Machine-learning estimates, not calculations

At the surrogate r2SCAN level, interstitial sulfur diffusion in Y2O3 in Ia-3 (bixbyite, charge +2) shows a migration barrier of 1.56 eV.
At the ML-r2SCAN level, interstitially diffusing Sb in charge state -1 in Si (diamond-cubic) shows a long-range migration barrier of 0.83 eV.
According to ML-estimated r2SCAN, substitutional Be on the Zn sublattice diffusing with a Zn vacancy in the -2 charge state in ZnS (zinc-blende) has a long-range migration barrier of 1.57 eV.
At the surrogate r2SCAN level, As_i carrying total charge 0 in Si3N4 (β-phase) shows a rate-limiting migration barrier of 0.27 eV.
At the ML-predicted HSE06 level, the Sc_Cd–V_Cd complex with charge -1 in CdTe (zinc-blende) shows a migration barrier of 1.23 eV.
At the ML-r2SCAN level, diffusing Pt interstitials, q = +2 in BeO in P63mc (wurtzite) shows a rate-limiting migration barrier of 1.65 eV.
At the ML-predicted r2SCAN level, the W_Ga-V_Ga pair, q = -2 in GaSb in F-43m (zinc-blende) shows a migration barrier of 1.98 eV.
According to ML-r2SCAN, interstitial niobium diffusion in In2O3 in Ia-3 (bixbyite, charge +3) has a migration barrier of 1.73 eV.